None of the values below was calculated or measured; each is a machine-learned estimate of what the named method would yield. Some random noise has been added.

For Al-ended 211 MAX-type V2AlC(0001) coated with In(101), with fluorine impurities at 4.6e14 cm⁻² at the boundary (remark: not checked against measurements), we find the ML-r2SCAN relaxed work of adhesion to be about 0.9 J/m2.
The entry for the Pb(001)/Ti-ended 211 MAX-type Ti2AlC(0001) interface with carbon at a coverage of 1.38 ML (remark: this method has passed no lab check, and failed one on pairs that react) records the ML-r2SCAN+rVV10 relaxed separation energy per unit area as 1.22 J/m2.
The ML-r2SCAN functional places the work of adhesion (energy per area to part the interface into relaxed surfaces, leaving the impurity where the energy is lower) for a film of Ce(111) on rock salt-type ZrC(001) with 1.3e15 atoms/cm² of oxygen at the interface (remark: not checked against measurements) at about 0.85 J/m2.
ML-r2SCAN+rVV10 predicts the work of separation (relaxed, with the impurity staying on whichever surface gives the lower energy) for Pd(001) in contact with wurtzite-type ZnO(10-10) across an interface containing 0.45 ML of oxygen (remark: this method failed a lab check: a work of adhesion's change between two substrates) to be about 1.2 J/m2.
Question: For the CuZn(110)/C40-type TaSi2(11-21) interface with an amount of sulfur equivalent to 0.55 ML (remark: this method has passed no lab check, and failed one on pairs that react), what is the relaxed work of separation (impurity left on the energetically preferred surface) in ML-r2SCAN+rVV10? Answer: 1.2 J/m2.
Question: For Rh(111) in contact with rock salt-type MgO(110) across an interface containing an amount of oxygen equivalent to 1/4 ML (remark: this method failed a lab check: a work of adhesion's change between two substrates), what is the relaxed separation energy per unit area in ML-r2SCAN+rVV10? Answer: 2.0 J/m2.
For the K(110)/rock salt-type TiC(110) interface with a sheet density of 1.3e15 oxygen atoms per cm² (remark: not checked against measurements), we find the ML-r2SCAN relaxed separation energy per unit area to be 1.5 J/m2.
The entry for the Pd(111)/cubic perovskite-type KTaO3(110) interface with oxygen impurities at 5.9e14 cm⁻² (remark: this method failed a lab check: a work of adhesion's change between two substrates) records the ML-r2SCAN+rVV10 relaxed separation work (lower of the values for leaving the impurity on the film or on the substrate) as about 1.2 J/m2.
